Surrogate-model predictions

PtCoO2(01-12) covered by Cr2AlC(10-10) | ML-estimated r2SCAN+rVV10 | interfacial work of separation: 2.58 J m⁻²
NaH(100) covered by GdSb(100) | ML-estimated r2SCAN+rVV10 (remark: this method failed a lab check: work of separation) | interfacial work of separation: 0.64 J m⁻²
CoSi2(110) covered by β-Co(100) | ML-estimated r2SCAN+rVV10 | interfacial work of separation: 4.53 J m⁻²
I4/mmm Rb2HgO2(110) on P21/m PbTi3O7(100) | ML-estimated r2SCAN+rVV10 | interfacial work of separation: 0.74 J m⁻²
FeP2(010) covered by TaN(10-10) [P-62m] | ML-estimated r2SCAN+rVV10 (remark: this method failed a lab check: work of separation) | interfacial work of separation: 2.81 J m⁻²
monoclinic BiVO4(010) covered by tetragonal MoO2(001) | ML-estimated r2SCAN+rVV10 (remark: this method failed a lab check: work of separation) | interfacial work of separation: 2.16 J m⁻²
Fm-3m Cs2GeF6(110) on P4/nmm AcOBr(001) | ML-estimated r2SCAN+rVV10 | interfacial work of separation: 0.33 J m⁻²
SrN2O6(110) covered by Ge(110) | ML-estimated r2SCAN+rVV10 | interfacial work of separation: 0.35 J m⁻²